{"compound": "orthorhombic LaRu2C2", "space_group": "Fddd", "method": "ML-r²SCAN", "position of the reflectivity dip [nm]": 539}
{"compound": "hexagonal CaTi5SbP", "space_group": "P-6m2", "method": "ML-r²SCAN", "vib. free energy (50 K) [meV per atom]": 38.3}
{"compound": "triclinic Li2Al15Cd6AgTe30", "space_group": "P1", "method": "ML-r2SCAN and r2SCAN+rVV10", "electronic polarisability [Å³ per formula unit]": 85}
{"compound": "tetragonal ErIrAl4Co2", "space_group": "P4/mmm", "method": "ML-r²SCAN", "remark": "4f moments left out", "highest spin moment in any atom-centred sphere [Bohr magnetons]": 0.78}
{"compound": "triclinic Hg2La2MgTi3O12", "space_group": "P1", "method": "ML-r²SCAN", "frequency of the highest polar LO mode [cm-1]": 818}
{"compound": "orthorhombic SrSn5", "space_group": "Immm", "method": "ML-r²SCAN", "Q_LSP (−ε′/ε″) at 633 nm": 0.84}
{"compound": "tetragonal Mg4GeP4", "space_group": "P4_2/nmc", "system": "native phosphorus interstitial, at the defect's most favorable μ limit", "method": "ML-r2SCAN with HSE06 band edges", "remark": "further charges may be stable", "formation energy in the +1 charge state with the Fermi level at the valence band maximum [eV]": 1.43}
{"compound": "monoclinic Ba3AuSn3", "space_group": "C2/m", "method": "ML-r²SCAN", "elastic tensor component C66 [GPa]": 20.2}
{"compound": "triclinic B12H10Cl2N6O8", "space_group": "P-1", "method": "ML-r2SCAN + SOC", "r2SCAN+SOC band gap [eV]": 4.98}
{"compound": "monoclinic K4Fe2SbO7", "space_group": "P2/m", "method": "ML-r2SCAN+U+rVV10 and HSE06", "vibrational frequency with the highest IR intensity [cm-1]": 454}
{"compound": "tetragonal Ba(BH4)2", "space_group": "P4_2/m", "method": "ML-r²SCAN", "widest phononic band gap [cm-1]": 1039}